Machine-learning estimates, not calculations

ML-HSE06 run on 4H-SiC, nearest-neighbour configuration of substitutional Br on the Si site and the N_C substitutional defect finished: neutral binding energy = 2.44 eV
ML-predicted HSE06 run on monoclinic HfO2, Br_O-Ti_Hf complex finished: complex binding energy, Br_O(-1) + Ti_Hf(-1) → Br_O–Ti_Hf(-2) = 0.89 eV
ML-predicted HSE06 run on wurtzite AlN, nearest-neighbour pair of the Sr-on-Al substitution and the Mn interstitial finished: complex binding energy for total charge -1 = 0.36 eV
ML-estimated HSE06 run on α-Al2O3, complex of a single Si atom replacing Al and one Nb atom in place of a host Al atom at nearest-neighbour separation finished: complex binding energy, Nb_Al(-1) + Si_Al(+1) → Nb_Al–Si_Al(0) = 0.92 eV